Estimates, from a fitted model

# ML-estimated band gap [electron volts]; ML-estimated melting point [K]; ML-estimated polycrystalline bulk modulus [GPa]
Ag₂SiHgSe₄: 1.55 1050 47
Be0.25Zn0.75GeAs2: 1.23 1134 73
RhI₂.₂₅F₀.₇₅: 1.20 703 24
CsGe₅AlO₁₂: 5.02 1529 90
Si₀.₉Sn₀.₁: 0.88 1342 90
KCs2Sb3Cl16: 2.63 534 10
Mg₀.₉₃₁₂Mn₀.₀₃₈₈Ga₁.₉₈O₄: 4.86 2098 190
As₂IBrO₂: 2.56 554 18